ML estimates for materials that may not exist (not simulated directly).

formula; symmetry; theory; result
Sr2RhPt4Sb3; Cmmm, No. 65; ML-r2SCAN; intraband plasma frequency 3.61 eV
VCo8Al7; Pm-3m, No. 221; ML-r2SCAN; intraband plasma frequency 2.98 eV
Y2Pd2In; P-1; ML-r2SCAN; intraband plasma frequency 3.09 eV
Y3In14Co2Cu12; P2_1/m, No. 11; ML-r2SCAN; intraband plasma frequency 3.22 eV
CeIrAl4Zn2; P4/mmm, No. 123; ML-r2SCAN; intraband plasma frequency 3.56 eV
Mg2AlNi2Pd6RuPt6; Amm2, No. 38; ML-r2SCAN; intraband plasma frequency 3.63 eV
ScAlB4; Cmmm, No. 65; ML-r2SCAN; intraband plasma frequency 4.42 eV
Sc6PdSe5; C2/m, No. 12; ML-r2SCAN+rVV10; intraband plasma frequency 1.61 eV
SeCu12Au3; P4/mmm, No. 123; ML-r2SCAN; intraband plasma frequency 5.30 eV
CaSc2Si9; P6/mmm, No. 191; ML-r2SCAN; intraband plasma frequency 5.53 eV
Ca2MgNi3Ge4; P-4m2, No. 115; ML-r2SCAN; intraband plasma frequency 4.83 eV
YbNiIn2; Cmcm, No. 63; ML-r2SCAN; plasma energy ħω_p (r2SCAN) 3.79 eV
YTa10VW8; P4/mmm, No. 123; ML-r2SCAN; intraband plasma frequency 4.36 eV
LaCu3Ga2; P6/mmm, No. 191; ML-r2SCAN; intraband plasma frequency 5.12 eV
RhAgZn6; Pmm2, No. 25; ML-r2SCAN, from the Fermi surface; average plasma frequency 6.19 eV
InAgGe2; Pnma, No. 62; ML-r2SCAN; intraband plasma frequency 3.23 eV